Predictions of a model fitted to DFT for materials that may not exist (not simulated directly)

Task: estimate the ML-r2SCAN+U result for the Vac_O[0] defect in Nd2CoGeO6 (P21/c, No. 14) (O-rich limit).
Answer: ΔE_f 5.48 eV

Task: estimate the ML-r²SCAN result for Ti2NbSi6 (I4/mmm).
Answer: ΔE_f -0.51 eV atom⁻¹

Task: estimate the ML-r2SCAN+rVV10 with HSE06 band edges result for the orthorhombic GdAlO3 (001)/orthorhombic Sc2Se3 (001) heterojunction (remark: 4f levels left out).
Answer: valence band offset ΔE_v (positive if lower in Sc2Se3) -2.47 eV

Task: estimate the ML-r²SCAN result for 68.8ZnO·25Ga2O3·6.2SnO2 glass (remark: a learned potential made the glass).
Answer: total dielectric constant (electronic + ionic) 12.4